Neural-network predictions (not calculations).

Calculations on Ir(001) bonded to MgSiN2(100) with ML-r2SCAN+rVV10 with HSE06 band edges yield an electron barrier of 3.47 eV.

With ML-r2SCAN+rVV10 with HSE06 band edges, we obtain for CuPd(110) bonded to Sc2Si2O7(110) an electron barrier of 2.27 eV.

Calculations on Pt(111) bonded to KCl(001) with ML-r2SCAN+rVV10 with HSE06 band edges yield an electron barrier of 3.73 eV.

Calculations on Tl(0001) bonded to Sr-terminated SrHfO3(101) with ML-r2SCAN+rVV10 with HSE06 band edges yield an electron barrier of 2.74 eV.

With ML-r2SCAN+rVV10 with HSE06 band edges, we obtain for CuAu(101) bonded to BaO-terminated BaZrO3(001) an electron barrier of 2.30 eV.

With ML-r2SCAN+rVV10 with HSE06 band edges, we obtain for Re(0001) on HfO2(110) (polar orthorhombic hafnia structure) an electron barrier of 2.58 eV.

Calculations on CuAu(101) bonded to polar orthorhombic hafnia-type ZrO2(110) with ML-r2SCAN+rVV10 with HSE06 band edges yield an electron barrier of 2.48 eV.

Calculations on Au(001) bonded to LaAlO3(11−20) with ML-r2SCAN+rVV10 with HSE06 band edges yield an electron barrier of 2.04 eV.

Calculations on Sb(0001) on Sr-ended SrHfO3(101) (orthorhombic perovskite structure) with ML-r2SCAN+rVV10 with HSE06 band edges yield an electron barrier of 3.75 eV.

With ML-r2SCAN+rVV10 with HSE06 band edges, we obtain for Mg(0001) bonded to BeAl2O4(101) an electron barrier of 3.56 eV.

Calculations on Mo(110) bonded to WO3(001) with ML-r2SCAN+rVV10 with HSE06 band edges yield an electron barrier of 0.07 eV.

With ML-r2SCAN+rVV10 with HSE06 band edges, we obtain for Ta(110) bonded to KCl(001) an electron barrier of 1.86 eV.